A fitted model's guesses for known or invented materials.

Task: estimate the ML-r2SCAN result for BaCa2Mg2Zn2 (R-3m).
Answer: width of hyperbolic range 0.000 eV